Estimated by a model fitted to DFT

Task: estimate the estimated HSE result for a nearest-neighbor Nb_{Hf}–Be_{i} pair in monoclinic hafnium dioxide.
Answer: binding energy (positive if they attract) (Nb_Hf(-1) + Be_i(+2) → Nb_Hf–Be_i(+1)) 1.1 eV

Q: What does ML-estimated HSE give for the complex formed by a Cu interstitial and a vanadium interstitial in alpha-aluminium oxide (remark: shallow levels aren't counted)?
A: The transition level above valence band (+3/+2) is 3.61 eV.

Task: estimate the ML-HSE result for Lu on C's site next to O on C's site in 4H-SiC (P63mc).
Answer: binding energy (positive if they attract) (Lu_C(-1) + O_C(0) → Lu_C–O_C(-1)) 1.69 eV

Q: What does ML-predicted r²SCAN give for vacancy-assisted diffusion of substitutional Sc on Si sites in silicon (charge state -2)?
A: The migration barrier is 1.98 eV.

Task: estimate the ML-predicted HSE result for a nearest-neighbor O_{N}–Te_{N} pair in gallium(III) nitride.
Answer: binding energy (positive if they attract) (O_N(+1) + Te_N(+1) → O_N–Te_N(+2)) -0.26 eV